{"compound": "B6Sb", "space_group": "R-3m", "method": "ML-GW (G₀W₀@r2SCAN)", "predicted band gap [eV]": 3.16}
{"compound": "BaCaBiSbO6", "space_group": "P222, No. 16", "system": "(110) facet, from the bulk band edges", "method": "ML-HSE", "ionization energy [eV]": 4.96}
{"compound": "BaPd3", "space_group": "Pm-3m", "method": "ML-r²SCAN", "phonon-limited resistivity at 300 K [μΩ cm]": 20.7}
{"compound": "YRh2B2", "space_group": "Fddd, No. 70", "system": "(001) facet", "method": "ML-r²SCAN", "work function [eV]": 3.38}